Estimated by a model fitted to DFT

Task: estimate the ML-HSE06 result for diffusing Pd interstitials carrying total charge +3 in HfSiO4 (zircon-type).
Answer: energy barrier for diffusion (excluding formation) 0.91 eV

Q: What does surrogate HSE06 give for Ta_Al with a neighbouring V_Al carrying total charge -1 in θ-Al2O3?
A: The diffusion barrier is 2.73 eV.

Q: What does surrogate r2SCAN give for interstitial Hf diffusion in YF3 (space group Pnma) (orthorhombic, charge 0)?
A: The migration barrier is 1.08 eV.

Q: What does ML-estimated r2SCAN give for migration of interstitial Fe in SiO2 (space group P3221) (α-quartz, charge 0)?
A: The migration barrier is 0.34 eV.

Task: estimate the ML-r2SCAN result for As interstitial carrying total charge +3 in BeO (space group P63mc) (wurtzite).
Answer: migration barrier 2.06 eV

Task: estimate the ML-estimated HSE06 result for interstitial Br diffusion in WS2 (space group P63/mmc) (bulk 2H, charge +1).
Answer: migration energy 0.75 eV

Q: What does ML-predicted r2SCAN give for W atom at an interstitial site with charge +6 in Y3Al5O12 (garnet)?
A: The rate-limiting migration barrier is 1.99 eV.

Q: What does ML-estimated r2SCAN give for interstitial Nb [+3] in Y2O3 (bixbyite)?
A: The migration enthalpy is 1.89 eV.

Q: What does ML-r2SCAN meta-GGA give for vanadium interstitial migration in ZnTe (q=+1)?
A: The migration barrier is 0.92 eV.

Q: What does ML-estimated HSE06 give for interstitial Fe diffusion in HfO2 (space group P21/c) (monoclinic, charge +2)?
A: The energy barrier for diffusion (excluding formation) is 3.55 eV.

Task: estimate the ML-HSE06 result for As migration by the interstitial mechanism in AlN (space group P63mc) (wurtzite, charge +1).
Answer: migration barrier 1.25 eV

Q: What does surrogate r2SCAN give for N(i) with charge +2 in 3C-SiC?
A: The migration enthalpy is 2.48 eV.

Q: What does ML-estimated HSE06 give for diffusing Mn interstitials in charge state +3 in YOF (space group R-3m) (rhombohedral)?
A: The energy barrier for diffusion (excluding formation) is 1.5 eV.

Q: What does surrogate r2SCAN give for substitutional O on the Al sublattice diffusing with a Al vacancy in fcc Al?
A: The kinetic barrier to long-range diffusion is 0.87 eV.

Q: What does ML-estimated HSE06 give for the Cl interstitial with charge -1 in Si (diamond-cubic)?
A: The migration barrier is 1.23 eV.

Task: estimate the ML-r2SCAN result for sulfur migration by the interstitial mechanism in ZnSe (space group F-43m) (zinc-blende, charge +1).
Answer: long-range migration barrier 0.72 eV